# ML estimates for real and hypothetical materials

Task: estimate the ML-r²SCAN+U result for cubic Sr2SnUO6 (space group Fm-3m).
Answer: hole DOS effective mass 5.9 m_0

Task: estimate the ML-r2SCAN result for tetragonal Cs3Y3Ta4Bi6O30 (space group P4/mbm).
Answer: hole DOS effective mass 5.0 m_0

Q: What does ML-r2SCAN give for LiSr4B3N6 (space group Im-3m)?
A: The hole DOS effective mass is 1.89 m_0.

Q: What does ML-r²SCAN+U give for trigonal K3WF8 (space group P-3)?
A: The hole DOS effective mass is 16.9 m_0.

Q: What does ML-r2SCAN give for Ra2ReTcH18 (space group Pna21)?
A: The hole DOS effective mass is 10.0 m_0.

Task: estimate the ML-r²SCAN+U result for tetragonal PdNb2O6 (space group P42/mnm).
Answer: hole DOS effective mass 7.3 m_0

Q: What does ML-r²SCAN+U give for monoclinic GaCo2Cu3Ni6O16 (space group P21/c)?
A: The hole DOS effective mass is 3.64 m_0.

Q: What does ML-r²SCAN+rVV10 give for triclinic LaY2ScO6 (space group P-1)?
A: The hole DOS effective mass is 5.4 m_0.

Task: estimate the ML-r2SCAN result for trigonal Rb2IrAgH6 (space group P-3m1).
Answer: hole DOS effective mass 15.3 m_0

Q: What does ML-r2SCAN give for NdLuSc2O6 (space group Ibca)?
A: The hole DOS effective mass is 4.9 m_0.

Q: What does ML-r²SCAN+rVV10 give for orthorhombic BiDyHgS3 (space group Cmcm)?
A: The hole DOS effective mass is 1.18 m_0.

Q: What does ML-r2SCAN give for tetragonal Ba2Ag2CoO2S2 (space group I4/mmm)?
A: The hole DOS effective mass is 2.62 m_0.

Task: estimate the ML-r²SCAN+rVV10 result for orthorhombic ordered Cs0.75K0.25Br (space group Cmmm).
Answer: hole DOS effective mass 5.7 m_0

Task: estimate the ML-r²SCAN+rVV10 result for C11H5I4NS (space group P21/m).
Answer: hole DOS effective mass 4.2 m_0

Q: What does ML-r2SCAN give for monoclinic In2Ga2AsP3 (space group C2)?
A: The hole DOS effective mass is 0.74 m_0.

Q: What does ML-r²SCAN+rVV10 give for monoclinic Li3GdBr6 (space group C2)?
A: The hole DOS effective mass is 3.13 m_0.

Q: What does ML-r²SCAN+U+rVV10 give for rhombohedral HgCd4Br8 (space group R-3m)?
A: The hole DOS effective mass is 3.81 m_0.

Task: estimate the ML-r2SCAN result for monoclinic CsTl(BrO3)2 (space group Pm).
Answer: hole DOS effective mass 4.6 m_0

Q: What does ML-r²SCAN+rVV10 give for triclinic C24Mg24N2O8 (space group P-1)?
A: The hole DOS effective mass is 3.85 m_0.

Q: What does ML-r²SCAN+U give for trigonal TlCr(SO4)2 (space group P-3)?
A: The hole DOS effective mass is 11.3 m_0.

Task: estimate the ML-r2SCAN result for cubic double perovskite barium gadolinium niobate.
Answer: hole DOS effective mass 5.2 m_0

Q: What does ML-r²SCAN+rVV10 give for triclinic C13H9Fe2NO6S (space group P-1)?
A: The hole DOS effective mass is 17.7 m_0.

Task: estimate the ML-r2SCAN result for monoclinic AgCrHfS4 (space group P2).
Answer: hole DOS effective mass 1.29 m_0

Task: estimate the ML-r2SCAN result for BaYbF5 (space group C2/c).
Answer: hole DOS effective mass 21.8 m_0

Task: estimate the ML-r²SCAN+rVV10 result for Ca6Te5Se (space group C2/m).
Answer: hole DOS effective mass 0.91 m_0

Q: What does ML-r²SCAN+rVV10 give for orthorhombic ordered Sn0.5Ge0.5S (space group Pmc21)?
A: The hole DOS effective mass is 0.85 m_0.

Task: estimate the ML-r²SCAN+U result for trigonal SrCdMnF6 (space group P-31c).
Answer: hole DOS effective mass 17.8 m_0

Task: estimate the ML-r2SCAN result for LiSrYF6 (space group P-31c).
Answer: hole DOS effective mass 27.5 m_0

Q: What does ML-r²SCAN+U give for rhombohedral PbCaCl6 (space group R-3)?
A: The hole DOS effective mass is 12.0 m_0.

Q: What does ML-r²SCAN+U give for rhombohedral Hf2AlVO6 (space group R3)?
A: The hole DOS effective mass is 10.3 m_0.

Q: What does ML-r²SCAN+rVV10 give for CdGa2Te3Se (space group P-1)?
A: The hole DOS effective mass is 1.06 m_0.

Task: estimate the ML-r2SCAN result for tetragonal Ho8Si3GeS6O14 (space group I41/amd).
Answer: hole DOS effective mass 4.1 m_0